Approximate values from a learned model for possibly hypothetical materials (not first-principles results):

Within ML-r2SCAN, Sc7Te2As2Se2S (C2/m, no. 12) is found to have an imaginary part of the interband dielectric function at 0.75 eV of 20.
Within ML-r2SCAN, Y3Sc2Al2Au7 (Imm2, no. 44) is found to have an elastic tensor component C11 of 148 GPa.
Within ML-r²SCAN and r²SCAN+rVV10, BaSb2O4 (C2/m, no. 12) is found to have an ionic contribution to the dielectric constant of 11.
TiAl(101) on Sr2TiO4(001) (K2NiF4 structure) was studied in ML-r²SCAN+rVV10, where its interfacial spacing d equals 2.3 Å.
TiRhOZn (P4mm, no. 99) was studied in ML-r2SCAN, where its mean sound velocity v_m equals 3.1 km/s.
Within ML-r²SCAN+U, Li3Lu7Nb8O32 (C2221, no. 20) is found to have a vibrational Helmholtz free energy at 100 K of 65 meV per atom.
Within ML-r2SCAN, Hf2NbNi2Pd2As4 (Pm, no. 6) is found to have an elastic tensor component C13 of 107 GPa.
Within ML-r2SCAN, Sc6Nb3Ga3Co19Ni3Sn2 (F-43m, no. 216) is found to have a density of 7.9 g/cm^3.
Cs7SrLu2Ga15O30 (R32, no. 155) was studied in ML-r²SCAN+SOC, where its conduction-band spin splitting Δ_c equals 0 meV.
Within ML-r²SCAN+rVV10, Ag2PbPuCl8 (P-1, no. 2) is found to have a CB1–CB2 separation within the CBM spin channel of 0.1 eV.
AcCu2OsO6 (R3, no. 146) was studied in ML-r²SCAN+U shifted to the HSE06 gap, where its refractive index along the c axis at 589 nm equals 3.0.
BiWO4Cl (P21/m, no. 11) was studied in ML-r²SCAN+D4, where its net spin moment equals 0.00 μ_B/atom.
The Se vacancy in BaCdSn2Se4 (P2/m, no. 10) was studied in ML-HSE06 (remark: further charges may be stable), where its E_c − ε(1+/0) equals 0.0 eV.
Within ML-r2SCAN, Cs3Li2Sn9 (Immm, no. 71) is found to have a density of 4.9 g/cm^3.
Hf6NiCu (I4/mmm, no. 139) was studied in ML-r2SCAN, where its elastic tensor component C12 equals 88 GPa.
RhAs4O10 (P-1, no. 2) was studied in ML-r²SCAN+U and HSE06, where its strongest IR peak position equals 640 cm-1.
Sr2InGe3 (Pnma, no. 62) was studied in ML-r2SCAN, where its imaginary part of the interband dielectric function at 5 eV equals 6.6.
Within ML-r²SCAN shifted to the HSE06 gap, Ca3Sc2Rh4Se4O8 (P2/m, no. 10) is found to have an Abbe number V_d of 8.
BaGeMoO6 (Pmc21, no. 26) was studied in ML-HSE06, where its estimated lowest direct bandgap including spin-orbit interaction equals 3.7 eV.
Within ML-r2SCAN, LaCeSn2As2O2 (Cmmm, no. 65) is found to have a spin polarization P of the electric current of -18 %.
Within ML-r2SCAN, Ba9Nb5Zn6Ag16 (P21/c, no. 14) is found to have a ρ·λ of 45 ×10⁻¹⁶ Ω m².
Within ML-r2SCAN, NdPaO4 (C2) (at 300 K) is found to have a frequency at which the normalised accumulated lattice thermal conductivity reaches 90% of 222 cm-1.
Sr2BP7Rh4 (Pmc21, no. 26) was studied in ML-r2SCAN, where its elastic tensor component C33 equals 207 GPa.
AsPH2O2F4 (P21/c, no. 14) was studied in ML-HSE06, where its estimated energy gap including spin-orbit interaction equals 6.9 eV.